ML-HSE06 gives the strontium magnesium antimonide Sr3Mg2Sb4 (C2/m) an estimated band gap of 0.0 eV.
ML-HSE06 gives Ba3Ca4MgW4F28 (P4/n) an estimated band gap of 3.5 eV.
ML-HSE06 gives the sodium potassium mercury hydride NaK2HgH5 (I4/mcm) an estimated band gap of 3.7 eV.
ML-HSE06 predicts that the thallium potassium iridium chloride Tl2KIrCl6 (Ima2) has an estimated band gap of 3.1 eV.
ML-GW (G0W0@r2SCAN) predicts that Tl4CePu3S8 (R-3m) has an estimated band gap of 1.6 eV.
ML-HSE06 predicts that Li3AsO (P-1) has an estimated band gap of 0.8 eV.
ML-HSE06 predicts that the europium lead oxide EuPb2O3 (P-3) has an estimated band gap of 0.5 eV.
ML-HSE06 gives the indium yttrium gallium oxide InY17Ga6O36 (Cm) an estimated band gap of 5.2 eV.
ML-HSE06+D3 predicts that CeOF (Pbca) has an estimated band gap of 3.8 eV.
ML-HSE06 predicts that Cs3Ce3Sb16Pd3S12 (Pm) has an estimated band gap of 0.6 eV.
ML-HSE06 predicts that BiAs2P (R3m) has an estimated band gap of 0.0 eV.
ML-HSE06 predicts that the mercury tungsten fluoride HgWF6 (R-3) has an estimated band gap of 2.4 eV.
ML-HSE06 predicts that the barium calcium copper antimonide BaCaCuSb2 (Cmc21) has an estimated band gap of 0.0 eV.
ML-HSE06 gives the gallium aluminum oxide Ga5Al7O16 (P63/mmc) an estimated band gap of 4.1 eV.
ML-HSE06 predicts that NaBN7 (P212121) has an estimated band gap of 4.4 eV.
ML-HSE06 gives Tl3Ge3S2 (P-3m1) an estimated band gap of 0.1 eV.